Estimates, from a fitted model

Columns: ML-estimated formation enthalpy [eV atom⁻¹]; ML-estimated mean atomic volume [Å³ per atom]
PaH3 -0.38 9.44
Pu5Ge3 -0.70 23.8
Er3Am2Cl15 -2.51 26.6
YPuH4 -0.67 12.21
PaI6S2N -0.58 36.9
ThP2 -1.24 21.5
F2Po -1.70 17.29
NaAcF4 -4.03 15.11